ML estimates:

1. TlPd₂Li in No. 139: ML-r2SCAN plasma energy 6.52 eV
2. HfCd₂N in No. 194: ML-r2SCAN, from the Fermi surface mean free-carrier plasma frequency ω_pl 5.08 eV
3. LiAgGe₅Rh₃ in No. 216: ML-r2SCAN plasma energy 4.17 eV
4. NiCuIn4 in I4/mcm: ML-r2SCAN plasma energy 6.01 eV
5. LaCoIn4 in Cmcm: ML-r2SCAN plasma energy 3.24 eV
6. Ga₂HfPd₄Ca in No. 166: ML-r2SCAN plasma energy 5.08 eV
7. Zr3As2Se4 in Immm: ML-r2SCAN+rVV10 plasma energy 2.18 eV
8. In₃ScY₅ in No. 189: ML-r2SCAN plasma energy 1.85 eV